- ZnO(10$\bar{1}$0) covered by Ta$_2$Ni: ML-r²SCAN interface energy -0.26 J/m²
- TaPt2 on Si(001), with segregated B: ML-r²SCAN interface energy 0.52 J/m²
- GaN(000$\bar{1}$) covered by Au$_3$In: ML-r²SCAN interface energy 1.00 J/m²
- c-BN(110) covered by HfC: ML-r²SCAN interface energy 3.66 J/m²
- TiSi2 on GaN(10-10): ML-r²SCAN interface energy 1.19 J/m²
- O-terminated diamond(111) covered by ScGe: ML-r²SCAN interface energy -6.48 J/m²
- InP(110) covered by Hf$_5$Si$_3$: ML-r²SCAN interface energy 0.23 J/m²
- β-Ga$_2$O$_3$(001) covered by VPt$_3$: ML-r²SCAN interface energy 1.53 J/m²
- SiGe(001) covered by Mo$_3$Si: ML-r²SCAN interface energy 1.48 J/m²
- CdS(000$\bar{1}$) covered by ScPd$_2$Ga: ML-r²SCAN interface energy -0.73 J/m²
- AlGaN$_2$(000$\bar{1}$) covered by YPd$_3$: ML-r²SCAN interface energy 1.56 J/m²
- ZnO(10$\bar{1}$0) covered by W: ML-r²SCAN interface energy 1.60 J/m²
- YZn on InGaP2(110): ML-r²SCAN interface energy -1.56 J/m²
- SiGe(001) covered by CrP$_2$: ML-r²SCAN interface energy 1.28 J/m²
- Ga$_2$AsP(001) covered by YIn: ML-r²SCAN interface energy -1.01 J/m²
- AlSb(110) covered by ScIn$_3$: ML-r²SCAN interface energy 0.43 J/m²
- SiGe(110) covered by Ag$_3$In: ML-r²SCAN interface energy 0.79 J/m²
- SnP3 on AlN(10-10): ML-r²SCAN interface energy 1.90 J/m²
- Si(111) covered by La$_3$Se$_4$, with S segregation: ML-r²SCAN interface energy 0.21 J/m²
- Ga$_2$AsP(110) covered by Li: ML-r²SCAN interface energy -2.71 J/m²
- VRh on GaN(000-1): ML-r²SCAN interface energy 0.33 J/m²
- 6H-SiC(000$\bar{1}$) covered by MoN: ML-r²SCAN interface energy -2.76 J/m²
- InAlAs$_2$(110) covered by AgZn: ML-r²SCAN interface energy 0.68 J/m²
- α-Ga$_2$O$_3$(0001) covered by CaAu$_5$: ML-r²SCAN interface energy -0.43 J/m²
- TiCu2Al on Si(001), with segregated Bi: ML-r²SCAN interface energy 1.17 J/m²
- CuSe2 on InGaAs2(110): ML-r²SCAN interface energy 0.18 J/m²
- β-Ga$_2$O$_3$(001) covered by TiRh$_3$: ML-r²SCAN interface energy 0.78 J/m²
- GaN(0001) covered by Hf$_3$Rh$_5$: ML-r²SCAN interface energy 1.65 J/m²
- In$_2$AsP(110) covered by Sc: ML-r²SCAN interface energy -3.47 J/m²
- GaN(0001) covered by HfSi: ML-r²SCAN interface energy 0.38 J/m²
- Hf5Si3 on Si(001), with segregated Hf: ML-r²SCAN interface energy 0.71 J/m²
- InGaP$_2$(110) covered by YH$_2$: ML-r²SCAN interface energy -0.36 J/m²